ML estimates (not calculations)

[ML-r2SCAN+rVV10] K6H4O(11-20) slab (space group No. 167): ionization energy = 2.91 eV